Estimates, from a fitted model

For each compound: ML-estimated C11 [GPa]; ML-estimated mean atomic volume [Å³]; ML-estimated Debye temperature [K]; ML-estimated volume modulus [GPa]
cubic CoF (No. 216) | 120 11.7 340 101
RhGe2 | 220 15.9 340 151
GeO | 90 15.0 380 39.6
Cd2Si | 110 22 270 63
AlCeCo | 120 18.8 270 71
YbSe3 | 90 24 190 44.1
Lu3Co29Si4Au10 | 240 13.4 310 177
AlPSe4 | 40 27 190 20.9
Al10Ni3Rh14 | 310 13.1 420 210
Ti0.9V0.1 | 150 17.2 330 105
GdB3.8Te0.2 | 360 11.2 590 161
FeMn4GeB2 | 270 10.5 530 160
EuTi0.78Nb0.22O3 | 300 12.2 510 173
Ba5F30P4 | 68 14.0 290 43.6
BaHfMgGe3O10 | 160 14.2 420 104
La2CrSbO7 | 260 13.0 450 168
tetragonal SmGe2Ir2 (No. 129) | 220 17.7 240 160
K2AgF3 | 66 18.1 270 39.7
Li0.99Ag0.01B5 | 370 8.2 1100 151
K3SrH29O17 | 38 9.3 350 22.4
EuH3CSeO7 | 90 11.1 340 49.0
RbBaNaMgF6 | 100 14.8 370 55
Ca0.01Mg0.01Mn0.98Si0.08C0.92O3 | 230 10.4 530 113
SbF5 | 35 15.1 230 14.2
cubic Zn0.74Fe0.18Mg0.08Ga0.8Al1.2O4 (No. 227) | 280 9.9 660 207
SmMn4Sb12 | 110 24 260 64
PrCr2 | 110 18.9 220 75
In3Sc0.75Zr0.25 | 100 23 210 68